Formula & Space group & Case & Method & Remark & Result \\
\hline
two-layer PbO slab & - & - & ML-r2SCAN+rVV10 & this method failed a lab check & work of separation 0.352 J m-2 \\
Ho$_2$Ge$_{12}$Sb$_8$O$_{41}$ & P2$_1$/c & temperature: 300 & ML-r2SCAN+D4 & - & lattice contribution to the thermal conductivity at 300 K (directional average, single isotope per element, r2SCAN + BTE) 1.94 W m-1 K-1 \\
Sc$_6$As$_2$SbSe$_3$ & C2/m & - & ML-r²SCAN & - & ΔE$_f$ -1.64 eV atom⁻¹ \\
Pt(001) on ScB2(10−11) (aluminium diboride structure) & - & - & ML-r2SCAN+rVV10 & this method failed a lab check & work of separation 4.78 J m-2 \\
tetragonal strontium peroxide (001) deposited on tetragonal praseodymium oxybromide (001) & - & - & ML-r2SCAN+rVV10 & this method failed a lab check & work of separation 0.29 J m-2 \\
amorphous Ga68Ta32 oxynitride with 31% N & - & - & ML-r²SCAN & a learned potential made the glass & formation energy per atom (ΔE$_f$) -1.95 eV atom⁻¹ \\
pseudobrookite-type tantalum(V) nitride (110)–nickel (001) interface & - & - & ML-r2SCAN+rVV10 with HSE06 band edges & - & barrier height Φ$_{Bn}$ 0.52 eV \\
Ga2VSe3 & R-3m & - & ML-r2SCAN+rVV10 & - & modulus of elasticity in shear 23.2 GPa \\
MnFe$_2$Si$_4$Ru & P3m1 & - & ML-r²SCAN & - & estimated band gap 0.00 eV \\
Ti$_2$CoS$_5$ & Cmcm & (113) facet & an ML model of the study of adsorption in HSE06 (starting from r2SCAN's structures) & - & NH$_3$ adsorption energy (HSE06) -1.02 eV \\
Bi$_2$Cu$_2$ZrCa$_4$O$_9$ & R$\bar{3}$m & oxygen vacancy migration, path: the easiest & ML-r2SCAN on a learned potential's paths & - & migration energy barrier 0.99 eV \\
Sb2Se2O9 & Cc & - & ML-r²SCAN & - & mean linear CTE at 300 K 10.0 ppm/K \\
CaBaNI & R3m & - & ML-HSE & - & estimated band gap 2.65 eV \\
amorphous Te88Zr12 oxide & - & - & ML-r2SCAN+rVV10 & a learned potential made the glass & mass per unit volume 5.48 g/cc \\
Ca9YCu8O16Cl4 & P3m1 & (11-20) surface & ML-r2SCAN+rVV10 & - & E$_{vac}$ − E$_F$ 4.08 eV \\
antifluorite-type lithium oxide (111)–potassium (110) interface & - & - & ML-r2SCAN+rVV10 with HSE06 band edges & - & barrier height Φ$_{Bn}$ 3.52 eV \\
V$_3$Ge$_2$C & P4$_1$32 & - & ML-r²SCAN & without LO-TO splitting & top zone-centre optical mode 662 cm⁻¹ \\
amorphous SiO2/HfO2 with an oxide layer of Tb & - & - & ML-r²SCAN & a learned potential made the glass; this method failed a lab check; the HfO2 is largely crystalline & change in threshold voltage -0.410 V \\
FrBS$_2$ & C2/c & - & ML-r2SCAN+rVV10 & - & m$_h$ 2.19 m_e \\
Hf$_3$Si$_2$ on top of gallium arsenide (001) & - & - & ML-r²SCAN & - & interface energy E$_{int}$ 0.52 J m-2 \\
Zr2SrIn6 & P6/mmm & - & ML-r²SCAN & - & K$_0$ 66 GPa \\
Dy$_2$O$_3$ (dysprosium oxide) & R$\bar{3}$c & (10$\bar{1}$4) facet & ML-r²SCAN & - & surface energy σ 1.48 J m-2 \\
ZnMn & Pm$\bar{3}$m & Zn$_\text{i}$ diffusion, path: the easiest & ML-r2SCAN on a learned potential's paths & - & migration energy barrier 0.08 eV \\
YLuO3/AgNbO3 on K0.5Ag0.5Ta0.75Sb0.25O3(001) & - & - & an ML model of a dielectric-dependent hybrid + spin-orbit coupling & this method failed a lab check & barrier height for electrons going from YLuO$_3$ to AgNbO$_3$ -3.74 eV \\